Machine-learning estimates, not calculations

When an oxygen–chlorine defect pair (O(i)–Cl(i)) in 3C-silicon carbide is calculated with ML-estimated HSE, the E_bind for neutral pair from neutral constituents (energy cost of separating the pair) is 1.08 eV. When the tellurium–vacancy pair moving on the carbon sublattice in diamond-cubic carbon (charge state +2) is calculated with ML-estimated r²SCAN, the migration barrier is 10.88 eV. We ran ML-predicted HSE on a cobalt–phosphorus defect pair (Co(i)–P(Ga)) in monoclinic gallium oxide and found that its E_bind for P(Ga)^{+2} + Co(i)^{+1} ⇌ (P(Ga)-Co(i))^{+3} (energy cost of separating the pair) is -0.7 eV. We ran estimated HSE on a nitrogen–lithium defect pair (NO–LiHf) in ferroelectric orthorhombic hafnium oxide and found that its E_bind for neutral pair from neutral constituents (energy cost of separating the pair) is 3.88 eV. When a zinc–calcium defect pair (Zn(i)–Ca(Zn)) in zinc oxide is calculated with surrogate HSE, the E_bind for neutral pair from neutral constituents (energy cost of separating the pair) is 0.46 eV. When a sodium–vacancy defect pair (Na(i)–V(Ge)) in germanium is calculated with surrogate HSE, the E_bind for V(Ge)^{-2} + Na(i)^{+1} ⇌ (V(Ge)-Na(i))^{-1} (energy cost of separating the pair) is 0.97 eV. We ran ML-HSE on Fe migration by the interstitial mechanism in Al2O3 in C2/m (θ-phase, charge 0) and found that its migration barrier is 0.14 eV. When the iodine–vacancy pair moving on the oxygen sublattice in monoclinic zirconia (charge state +1) is calculated with ML-estimated HSE, the migration barrier is 3.13 eV. When a nitrogen–phosphorus defect pair (N(i)–P(Al)) in aluminum nitride is calculated with surrogate HSE, the E_bind for neutral pair from neutral constituents (energy cost of separating the pair) is 3.34 eV. When C on N's site next to Si on B's site in h-BN in P63/mmc is calculated with estimated HSE (remark: shallow levels aren't counted), the charge-state transition level (−1/−2) under the CBM is 0.5 eV. We ran ML-predicted HSE on vanadium at an interstitial site paired with a strontium substitutional on germanium in tetragonal germanium dioxide and found that its E_bind for Sr(Ge)^{-2} + vanadium(i)^{+1} ⇌ (Sr(Ge)-vanadium(i))^{-1} (energy cost of separating the pair) is 1.42 eV. When an oxygen–lanthanum defect pair (O(i)–La(Hf)) in monoclinic HZO in #7 (long-range-ordered alloy) is calculated with surrogate HSE (remark: shallow levels aren't counted), the charge-state transition level (+2/+1) referenced to the VBM is 0.65 eV. When a nitrogen–copper defect pair (N(i)–Cu(i)) in alpha-quartz silica is calculated with ML-estimated HSE, the E_bind for neutral pair from neutral constituents (energy cost of separating the pair) is 4.63 eV. When Bi migration by the interstitial mechanism in LaAlO3 in R-3c (rhombohedral, charge +5) is calculated with ML-estimated r²SCAN, the migration barrier is 3.06 eV. When F migration by the interstitial mechanism in Si2N2O in Cmc21 (orthorhombic, charge +1) is calculated with ML-r²SCAN, the migration barrier is 1.2 eV. When a scandium–lithium defect pair (ScW–LiW) in 2H-tungsten disulfide is calculated with estimated HSE (remark: shallow levels aren't counted), the acceptor ionization energy (0/−1) is 0.03 eV. When a fluorine–copper defect pair (F(i)–Cu(i)) in 2H-molybdenum disulfide in #194 is calculated with ML-HSE, the E_bind for neutral pair from neutral constituents (energy cost of separating the pair) is 1.79 eV. When Na on Ga's site next to interstitial K in wurtzite GaN in P63mc is calculated with surrogate HSE, the E_bind for Na(Ga)^{0} + K(i)^{+1} ⇌ (Na(Ga)-K(i))^{+1} (energy cost of separating the pair) is 0.6 eV. When Mn on Ca's site next to S on F's site in CaF2 in Fm-3m is calculated with ML-HSE, the E_bind for Mn(Ca)^{+1} + S(F)^{+3} ⇌ (Mn(Ca)-S(F))^{+4} (energy cost of separating the pair) is 0.19 eV. When Cu on Ge's site next to interstitial N in zinc-blende SiGe in F-43m (an ordered alloy) is calculated with ML-HSE (remark: shallow levels aren't counted), the acceptor ionization energy (0/−1) is 0.38 eV. When a chromium–zinc defect pair (Cr(i)–Zn(Mg)) in magnesium oxide is calculated with surrogate HSE (remark: shallow levels aren't counted), the charge-state transition level (+2/+1) referenced to the VBM is 3.14 eV. We ran ML-r²SCAN on Se migration by the vacancy mechanism in Au in Fm-3m (fcc, on Au's site, paired with a vacancy of Au) and found that its migration barrier is 0.33 eV. When the copper–vacancy pair moving on the indium sublattice in indium phosphide (charge state -5) is calculated with ML-estimated r²SCAN, the migration barrier is 1.74 eV. When Mg on Si's site next to Nb on Si's site in beta-Si3N4 in P63/m is calculated with ML-estimated HSE (remark: shallow levels aren't counted), the donor ionization energy (+1/0) is 5.42 eV. We ran estimated HSE on a cobalt–vacancy defect pair (Co(i)–V(Sc)) in cubic scandium oxide and found that its E_bind for V(Sc)^{-3} + Co(i)^{+1} ⇌ (V(Sc)-Co(i))^{-2} (energy cost of separating the pair) is 2.03 eV.